ML-r2SCAN, from the Fermi surface predicts that Zn2Si in P63/mmc has an average Drude plasma frequency of 6.56 eV. ML-r2SCAN predicts that amorphous SiO2/HfO2 with an oxide layer of 50% Li and 50% Tm (remark: a learned potential made the glass; this method failed a lab check; the HfO2 is largely crystalline) has a gate threshold voltage shift of -0.640 V. ML-HSE06 gives Mg_Cu in sulvanite-type copper tantalum telluride (remark: further charges may be stable) a (+/0) level relative to the valence band maximum of 1.23 eV. ML-r2SCAN predicts that the interface between Co and O-terminated diamond(111) has a γ_int of -1.46 J m⁻².